## tetragonal ScPt6Ca in P4/mmm
ML-DFT-r2SCAN results
interband ε2 at 0.75 eV: 32